formula; symmetry; system; theory; result
HgMn(PO4)2; P21/m; at 300 K; ML-r²SCAN+U; frequency below which phonons contribute 50% of κL 54.6 cm^-1
Tl₄ZnBr₆; P4/mnc; -; ML-r²SCAN+rVV10; crystal density 6.70 g/cm3